# Predictions of a model fitted to DFT for known or invented materials

compound; space group; case; theory; result
HoIr3B2; R-3m; -; ML-DFT-r2SCAN; mean linear thermal expansion at 300 K 8 ppm/K
V4GeC2Sb; No. 187; -; ML-DFT-r2SCAN; plasma frequency 3.8 eV
ZrSiO4(110)/SrZn2P2(0001) stack; -; -; ML-r²SCAN+rVV10 with HSE06 band edges; valence offset (film less substrate) -4.7 eV
Ca2SrSb2(01-12); No. 164; from the bulk band edges; ML-DFT-HSE06; ionization potential 3.9 eV